Estimates, from a fitted model

For each compound: ML-estimated average volume per atom [Å³]; ML-estimated room-temperature thermal conductivity [W/(cm K)]; ML-estimated volume modulus [GPa]; ML-estimated Debye temperature [K]
Nb1 O6 Sm1 Ti1: 12.49 0.0205 140 475
B6ClLi2O10Rb: 11.67 0.0242 56 523
Cd1 O9 Sb2 Sr3: 13.50 0.0226 130 403
O8 Sb1 Te2 V1: 13.70 0.0187 48 343
Mo1 O9 S2: 13.83 0.0292 18 279
cubic Dy3 N1 Sn1 (Pm-3m, No. 221): 21.7 0.147 90 300
Na3Bi3P4O16: 13.12 0.0164 59 362
Cl1 Dy21 Li6 Se34: 23.9 0.0115 61 235
Cs1 K1 Te1: 47.5 0.0085 13 117
Er1 Eu1 O6 Sc2: 12.44 0.0337 170 484
Al5 Sb3 Se3: 26.8 0.0462 47 254
Au2 Ho1 Sn1: 20.7 0.243 100 164
Fe3 H4 K2 O16 V4: 12.05 0.0270 59 413
Ag6 Ca2 H2 Nb2 O9: 13.63 0.0084 74 271
Sr6Ti4Br6O11: 18.17 0.0179 54 280
PdAs: 16.76 0.192 120 240
B4 Co1 Er1: 9.53 0.248 210 671
Mg3ScO3F3: 10.89 0.064 120 656
Al5 Nd3 S12: 21.2 0.0160 69 354
AlSe2: 25.7 0.0228 23 206
YMn4Ca2.85Sr0.15O12: 10.63 0.0291 190 634
Al2 H10 N2 O1 P3 W1: 12.30 0.0264 20 312
Yb₀.₉₆Eu₀.₀₄Co₂: 15.31 0.143 120 249
Co1 Sb7 Zr3: 22.7 0.074 90 291
CuHSF (Pnma): 13.23 0.0232 35 273
Ge1 S4 Sr2: 25.3 0.0134 39 255
O2 Pr1 Rb1: 18.94 0.0257 75 320
cubic Co1 H3 Hg1 (Pm-3m, No. 221): 8.95 0.139 76 274
Li4Cu2GePbO8: 10.69 0.0305 90 418
B1 Ga1 H1 K1 O9 P2: 11.50 0.0201 53 484
Cu5H6ON2S: 10.88 0.0161 46 297
Bi1 O7 P2 Rb1: 15.00 0.0148 43 320